Approximate values from a learned model

formula	space group	method	single-crystal elastic constant C44 [GPa]
Y3Nb2FeNi4Pt8	Pm, monoclinic	ML-DFT-r2SCAN	79.4
Ca6La3Ga3AgPd5Rh3	R-3m, rhombohedral	ML-DFT-r2SCAN	22.0
Y6PtTe3S2	C2/m	ML-r²SCAN+rVV10	57.1
Nb14InSn	Cmmm	ML-DFT-r2SCAN	43.4
CsDyW2O8	C2/c, monoclinic	ML-DFT-r2SCAN	45.6
Y2ScO4	P21/c, monoclinic	ML-DFT-r2SCAN	66.4
Ca2LaCd3	R3m, rhombohedral	ML-DFT-r2SCAN	19.0
ZrTa3Ni2	Fmm2, orthorhombic	ML-DFT-r2SCAN	50.2
RuRhZn2	P4/mmm, tetragonal	ML-DFT-r2SCAN	121.0
Ca6NbGa3P2N12	Cmc21, orthorhombic	ML-DFT-r2SCAN	69.9
SrTa4In2GeAs4	Cmme, orthorhombic	ML-DFT-r2SCAN	37.5
CaY9Co9P3Au7	Cmcm	ML-DFT-r2SCAN	37.9